## PbSn5Se12 (Cmmm)
ML-r²SCAN+rVV10 results
shear modulus: 19 GPa

## (010)-oriented AuCu9Ag2O6 surface (Cm)
ML-DFT (PBEsol) results
ionization energy: 5.3 eV